## TaOF3 [P21/c], F and O on each other's sites, charge: 0
ML-r2SCAN+rVV10 results
defect formation energy E_form of a closely spaced antisite pair: 0.51 eV

## cubic Ti3CdN (titanium cadmium nitride) [Pm-3m, #221], (Ti_Cd + Cd_Ti) defect complex, charge: 0
ML-r2SCAN results
defect formation energy E_form of a closely spaced antisite pair: 2.54 eV